Output of a DFT surrogate for known or invented materials (not first-principles results):

ML-r2SCAN meta-GGA predicts that LaHf3AsN3 in R3m has a plasma frequency of 4.08 eV.
ML-r2SCAN+rVV10 gives LiY₃Te₁₆Ir₈ in I-4m2, No. 119 a plasma frequency of 1.49 eV.
ML-r2SCAN meta-GGA gives MgOGa in P21/m a plasma frequency of 4.72 eV.
ML-r2SCAN meta-GGA gives Pd₆Au₂Ga in P4₂/mnm, No. 136 a plasma energy in r2SCAN of 4.44 eV.
ML-r2SCAN meta-GGA gives Mg₂MoRh₃ in P4/mmm, No. 123 a plasma frequency of 5.51 eV.
ML-r2SCAN meta-GGA predicts that Pd7BiNi4 in P-1 has a plasma frequency of 3.69 eV.
ML-r2SCAN meta-GGA gives Hf₆Sc₆Ti₂SeS₆ in C2/m, No. 12 a plasma frequency of 2.19 eV.
ML-r2SCAN+rVV10 predicts that Ba₆Bi₁₄Te₆Pt₆Rh in P-3, No. 147 has a plasma frequency of 2.08 eV.